Values estimated by a neural network for known or invented materials.

1. AgMg(110) on GaPO4(01−12) (berlinite structure): ML-r²SCAN+rVV10 with HSE06 band edges electron barrier height 2.0 eV
2. rhombohedral Ba<sub>3</sub>LaBC<sub>25</sub>F<sub>5</sub> (#146): ML-r²SCAN predicted energy band gap 0.0 eV